Properties predicted by machine learning for real and hypothetical materials:

1. cubic Mo3Ge (100) contact on cubic ZnSe (110): ML-r²SCAN+rVV10 with HSE06 band edges (remark: this method failed a lab check) electron Schottky barrier 0.75 eV